Rough figures, taken from calculations and perturbed at random.

Method: approximate r²SCAN+rVV10 with HSE06 band edges; property: p-type Schottky barrier; structure: ML PdS2 supported on Pt (110) (remark: the sheet didn't stay whole; this method failed a lab check: a barrier's change between two contacts, against spectra); value: 1.4 eV.
We consider a body-centered cubic W (111)/hexagonal BN (0001) Schottky contact (remark: this method failed a lab check: a barrier's change between two metals on one substrate), for which the approximate r²SCAN+rVV10 with HSE06 band edges p-type Schottky barrier is 3.7 eV.
With the approximate r²SCAN+rVV10 with HSE06 band edges functional, the p-type Schottky barrier for a Zr2Ni (110)/Na2O (111) Schottky contact (remark: this method failed a lab check: a barrier's change between two metals on one substrate) works out to 3.2 eV.
We report the approximate r²SCAN with HSE06 band edges p-type Schottky barrier for the HfB2/α-Ga2O3 (0001) interface (remark: this method failed its lab check) as 4.42 eV.
When the Y5Si3/Si (001) interface, with B segregated at the interface (remark: this method failed its lab check) is treated with approximate r²SCAN with HSE06 band edges, the p-type Schottky barrier is about 1.18 eV.
